The (0001) surface of ZrNb2B6 in P6/mmm was studied in ML-r²SCAN, where its WF equals 3.87 eV.
Within ML-r²SCAN, the (10-14) surface plane of delafossite EuCuO2 is found to have a WF of 4.30 eV.
The (01-12) surface plane of rhombohedral silver palladium selenide (AgPd8Se15) in R3 was studied in ML-r²SCAN+rVV10, where its WF equals 5.33 eV.
The (210) surface plane of cubic strontium iridium oxide (SrIrO3) in Pm-3m was studied in ML-r²SCAN+rVV10, where its WF equals 4.16 eV.
Within ML-r²SCAN, the (10-14) surface of Sr3Au4 in R-3 is found to have a WF of 2.76 eV.
The (001) surface plane of tetragonal Sr5Ir4Mn4Br2Cu4 in I4/mmm was studied in ML-r²SCAN, where its WF equals 3.37 eV.
Within ML-r²SCAN, the (100) surface of TaNb2Ir in Ama2 is found to have a WF of 4.16 eV.
The (11-26) surface of Ba3Ag4P2 in P-3m1 was studied in ML-r²SCAN+rVV10, where its WF equals 2.75 eV.
Within ML-r²SCAN, the (0001) surface plane of rhombohedral Zr5BN4 in R-3m is found to have a WF of 4.46 eV.
The (331) surface plane of cubic ruthenium indium silicide (Ru2InSi) in Fm-3m was studied in ML-r²SCAN, where its WF equals 4.52 eV.
Within ML-r²SCAN, the (101) surface plane of monoclinic Y2C2Te in C2/c is found to have a WF of 2.98 eV.
Within ML-r²SCAN, the (100) surface plane of tetragonal Th4Al3SnGeMo5 in P4/m is found to have a WF of 3.66 eV.
Within ML-r²SCAN, the (131) surface plane of monoclinic intermetallic La2RhGa3 in Cm is found to have a WF of 3.34 eV.
Within ML-GGA-PBEsol, the (001) surface plane of monoclinic strontium platinum silver nitride (Sr6PtAg2N) in P21/c is found to have a WF of 2.69 eV.
The (101) surface plane of tetragonal intermetallic TiCuGa2 in P4/mmm was studied in ML-r²SCAN, where its WF equals 4.27 eV.
The (11-20) surface of NaInB2N2 in P63/mmc was studied in ML-GGA-PBEsol, where its WF equals 3.43 eV.
The (0001) surface of V3CrRu6Zn2 in P-3m1 was studied in ML-r²SCAN, where its WF equals 4.59 eV.
The (011) surface of ZrVIr in Imma was studied in ML-r²SCAN, where its WF equals 3.19 eV.
Within ML-r²SCAN, the (100) surface plane of monoclinic neodymium tantalum arsenide (NdTaAs2) in P2/m is found to have a WF of 3.97 eV.
The (11-20) surface plane of hexagonal intermetallic Zr5MnBi3 in P63/mcm was studied in ML-r²SCAN, where its WF equals 3.89 eV.
The (10-11) surface plane of hexagonal intermetallic Ca5CuPb3 in P63/mcm was studied in ML-r²SCAN, where its WF equals 3.06 eV.
The (110) surface plane of tetragonal calcium gallium carbide (CaGaC) in P4/nmm was studied in ML-r²SCAN, where its WF equals 3.21 eV.
The (001) surface of BaNbSb2 in I4/mmm was studied in ML-GGA-PBEsol, where its WF equals 3.27 eV.
The (20-1) surface plane of monoclinic hafnium zirconium nitride (Hf5Zr6N15) in C2/m was studied in ML-r²SCAN, where its WF equals 5.51 eV.